Machine-learning estimates for known or invented materials:

With ML-DFT (r2SCAN), we obtain for a (0001)-oriented surface of BaMg3Mo2O12 (space group P-3, #147) a VBM depth below vacuum of 7.27 eV.
With ML-r²SCAN+rVV10, we obtain for a (11-26)-oriented surface of LaBrClF (space group R3m, #160) a VBM depth below vacuum of 7.32 eV.
With ML-r²SCAN+rVV10, we obtain for a (01-15)-oriented surface of Rb4LaAc3S8 (space group R-3m, #166) a VBM depth below vacuum of 4.54 eV.
With ML-r²SCAN+rVV10, we obtain for a (001)-oriented surface of Te3PdSe3SCl8 (space group P-1, #2) a VBM depth below vacuum of 6.61 eV.
Calculations on a (11-20)-oriented surface of Na4AlNH4 (space group R3m, #160) with ML-r²SCAN+rVV10 yield a VBM depth below vacuum of 2.97 eV.
With ML-DFT (r2SCAN), we obtain for the (11-1) surface of Re3Se4Br (space group P21/c) a VBM depth below vacuum of 5.72 eV.
Calculations on a (10-3)-oriented surface of Nd6Si4S17 (space group P-1, #2) with ML-r²SCAN+rVV10 (remark: 4f levels left out) yield a VBM depth below vacuum of 6.01 eV.
With ML-r²SCAN+rVV10, we obtain for a (0001)-oriented surface of ZnAs2Se2S2 (space group R-3m, #166) a VBM depth below vacuum of 5.55 eV.
With ML-r²SCAN+U+rVV10, we obtain for a (011)-oriented surface of Mn2As2O7 (space group C2/c, #15) a VBM depth below vacuum of 6.65 eV.
With ML-DFT (r2SCAN), we obtain for a (102)-oriented surface of SrCaSi (space group Pnma, #62) a VBM depth below vacuum of 2.65 eV.
Calculations on a (110)-oriented surface of Y4O5 (space group I212121, #24) with ML-DFT (r2SCAN) yield a VBM depth below vacuum of 2.98 eV.
Calculations on a (20-21)-oriented surface of LiCaYMg3Si3N8 (space group P3m1, #156) with ML-r²SCAN+rVV10 yield a VBM depth below vacuum of 3.65 eV.
Calculations on a (010)-oriented surface of Na3Y2TiGa2Te9 (space group Pm, #6) with ML-r²SCAN+rVV10 yield a VBM depth below vacuum of 4.39 eV.
Calculations on a (121)-oriented surface of NaTl3Se4 (space group P2/c, #13) with ML-r²SCAN+rVV10 yield a VBM depth below vacuum of 4.97 eV.
Calculations on a (111)-oriented surface of Na2Ac2H12IrRu (space group P21/c, #14) with ML-DFT (r2SCAN) yield a VBM depth below vacuum of 3.35 eV.
Calculations on the (211) surface of Mg6BiSbN2 (space group Fm-3m) with ML-r²SCAN+rVV10 yield a VBM depth below vacuum of 4.04 eV.
With ML-r²SCAN+rVV10, we obtain for a (0001)-oriented surface of MgHfCl6 (space group P-31c, #163) a VBM depth below vacuum of 8.37 eV.
Calculations on a (20-3)-oriented surface of Sr3Ga10GeO20 (space group C2/m, #12) with ML-DFT (r2SCAN) yield a VBM depth below vacuum of 6.08 eV.
With ML-r²SCAN+rVV10, we obtain for a (011)-oriented surface of Ba2UNpS6 (space group P21/c, #14) a VBM depth below vacuum of 3.99 eV.
With ML-r²SCAN+rVV10, we obtain for a (201)-oriented surface of PbGe3O8 (space group P2/m, #10) a VBM depth below vacuum of 7.90 eV.
With ML-DFT (r2SCAN), we obtain for a (100)-oriented surface of BOF (space group Pnma, #62) a VBM depth below vacuum of 9.20 eV.
With ML-DFT (r2SCAN), we obtain for a (001)-oriented surface of CuSCN (space group P21, #4) a VBM depth below vacuum of 5.22 eV.
With ML-DFT (r2SCAN), we obtain for a (100)-oriented surface of MgZnSi4GeO5 (space group Imm2, #44) a VBM depth below vacuum of 4.78 eV.
Calculations on a (010)-oriented surface of As2F4 (space group P-1, #2) with ML-r²SCAN+rVV10 yield a VBM depth below vacuum of 6.60 eV.